SiB3(010)/KAuO2(001) interface | ML-r2SCAN+rVV10 (remark: this method failed a lab check) | interfacial work of separation: 0.34 J/m2